Predictions of a model fitted to DFT for real and hypothetical materials.

Mo3O3I (space group R-3) was studied in ML-r2SCAN, where its resistivity times mean free path along worst axis equals 109 ×10⁻¹⁶ Ω m².